This document contains no calculations or measurements, only machine-learned estimates of what each named method would give. Some random noise has been added.

Evaluating the pair binding strength (energy by which the neutral pair lies below its separate neutral constituents) for the nearest-neighbour configuration of a single Ti vacancy and the S_O substitutional defect in SrTiO3 with ML-HSE06 gives 2.81 eV.
What does ML-r2SCAN give for the segregation energy (best interface site versus semiconductor bulk, negative values favour pile-up) of the Ni_i defect at the Si(110) face beneath a layer of FeCo2Si (remark: an idealized interface)? -2.8 eV.
What does ML-r2SCAN+rVV10 give for the relaxed separation energy per unit area of Al-ended AlB2(0001) (aluminium diboride structure) coated with CoAl(110), with an amount of N equivalent to 0.19 ML at the boundary (remark: this method has passed no lab check, and failed one on pairs that react)? 2.6 J/m2.
The dopant segregation energy for the Zr5Ge3/SiGe(110) interface with the In_Si substitutional defect (remark: an idealized interface), according to ML-r2SCAN, is -0.7 eV.
According to ML-r2SCAN, the segregation energy per dopant atom for Nb at an interstitial site at the Ge(110) face beneath a layer of LaSi (FeB type) (remark: an idealized interface) equals -3.08 eV.
For the Al_i defect at the interface between Pd3P and SiGe(001) (remark: an idealized interface), the segregation energy per atom (most stable interface position minus a position inside the semiconductor) expected from ML-r2SCAN is -2.95 eV.
